Surrogate-model predictions

At the estimated r2SCAN+rVV10 level, the TaSb₂(20-1) (C2/m)/AlSb(110) (F-43m) interface (remark: this method failed a lab check: work of separation) shows a work of separation of 0.79 J/m².

At the estimated r2SCAN+rVV10 level, the Zr₅Ge₃(10-10) (P6₃/mcm)/Cs₂HgO₂(110) (I4/mmm) interface (remark: this method failed a lab check: work of separation) shows a work of separation of 2.44 J/m².

According to estimated r2SCAN+rVV10, the Ta₂Ni(110) (I4/mcm)/TaB(001) (Cmcm) interface has a work of separation of 5.8 J/m².

At the estimated r2SCAN+rVV10 level, the ZnGeO₃(0001) (R-3)/GaSb(111)A (F-43m) interface shows a work of separation of 0.83 J/m².